Output of a DFT surrogate for materials that may not exist (not simulated directly)

With ML-r²SCAN+rVV10 with HSE06 band edges, we obtain for Pnma ScAlO3(001) grown on Fd-3m Ge(110) a valence offset (film less substrate) of -4.1 eV.

With ML-r²SCAN+rVV10 with HSE06 band edges, we obtain for P4/nmm BiOF(001) on P-3m1 La2O3(0001) a valence offset (film less substrate) of -1.0 eV.